Estimates for ideal, clean interfaces

* monoclinic Pb2O3(10-1) with a cubic BAs(110) overlayer: estimated r²SCAN+rVV10 work of separation W_sep 2.36 J m-2
* P21/m TiS3(001) on P4/nmm TmOI(001): estimated r²SCAN+rVV10 work of separation W_sep 0.23 J m-2
* pyrochlore Bi2Ir2O7(110) with a tetragonal ZrSiSe(001) overlayer: estimated r²SCAN+rVV10 work of separation W_sep 1.23 J m-2
* interface between CuPd(110) and Ga2O3(11−20) (corundum type): estimated r²SCAN+rVV10 (remark: this method failed a lab check: a work of adhesion's change between two substrates) work of separation W_sep 1.38 J m-2
* Fm-3m Ni(100) on I41/a SrMoO4(001): estimated r²SCAN+rVV10 (remark: this method failed a lab check: work of separation) work of separation W_sep 1.18 J m-2
* cubic BaF2(111) with an orthorhombic Zr2Se(010) overlayer: estimated r²SCAN+rVV10 (remark: this method failed a lab check: work of separation) work of separation W_sep 0.88 J m-2
* cubic PrB6(111) with a rhombohedral Ti8C5(0001) overlayer: estimated r²SCAN+rVV10 work of separation W_sep 4.05 J m-2
* trigonal MgAl2C2(0001) with a trigonal Nd2O2Se(0001) overlayer: estimated r²SCAN+rVV10 work of separation W_sep 1.1 J m-2
* interface between CuZn(110) and andalusite-structured Al2SiO5(101): estimated r²SCAN+rVV10 (remark: this method failed a lab check: a work of adhesion's change between two substrates) work of separation W_sep 0.75 J m-2
* hexagonal CdS(11-20) with a tetragonal CaMoO4(112) overlayer: estimated r²SCAN+rVV10 work of separation W_sep 0.66 J m-2
* 1T'-MoTe2(001) with a fcc Co(100) overlayer: estimated r²SCAN+rVV10 work of separation W_sep 1.3 J m-2
* I4/mmm SnF4(001) on F-43m SiGe(110): estimated r²SCAN+rVV10 work of separation W_sep 1.37 J m-2
* trigonal CaZn2As2(10-11) with a L10 MnPt(001) overlayer: estimated r²SCAN+rVV10 (remark: this method failed a lab check: work of separation) work of separation W_sep 2.13 J m-2
* monoclinic Cu2SnS3(010) with a cubic KCl(110) overlayer: estimated r²SCAN+rVV10 work of separation W_sep 0.41 J m-2
* hexagonal LaBr3(11-20) with a CrB-type NiB(010) overlayer: estimated r²SCAN+rVV10 (remark: this method failed a lab check: work of separation) work of separation W_sep 0.34 J m-2
* P-3m1 Ag2F(10-10) on Fm-3m ScS(100): estimated r²SCAN+rVV10 work of separation W_sep 1.98 J m-2
* P6/mmm HfB2(0001) on P63/mmc AlTi4N3(0001): estimated r²SCAN+rVV10 work of separation W_sep 8.84 J m-2
* orthorhombic Y4C5(010) with an orthorhombic MoP2(010) overlayer: estimated r²SCAN+rVV10 work of separation W_sep 2.56 J m-2
* P63mc Ru7B3(11-20) on Pnma Ir2Si(010): estimated r²SCAN+rVV10 work of separation W_sep 4.55 J m-2
* monoclinic Ta6S(001) with a tetragonal Nb3Si(110) overlayer: estimated r²SCAN+rVV10 work of separation W_sep 5.49 J m-2
* Pmmn Ag3Sn(001) on I41md NbP(101): estimated r²SCAN+rVV10 work of separation W_sep 2.04 J m-2
* interface between K(110) and Ta-terminated TaN(0001) (ε-TaN type): estimated r²SCAN+rVV10 (remark: this method has passed no lab check, and failed one on pairs that react) work of separation W_sep 1.67 J m-2
* orthorhombic Cs2Se3(010) with a tetragonal AlGaAs2(001) [zincblende (100)] overlayer: estimated r²SCAN+rVV10 work of separation W_sep 0.62 J m-2
* tetragonal MnF2(110) with a hexagonal SrPd5(10-10) overlayer: estimated r²SCAN+rVV10 (remark: this method failed a lab check: work of separation) work of separation W_sep 1.13 J m-2